A fitted model's guesses for real and hypothetical materials (not calculations).

MnPd4Sb (space group C2/m) was studied in ML-r²SCAN, where its unscreened plasma frequency equals 4.45 eV.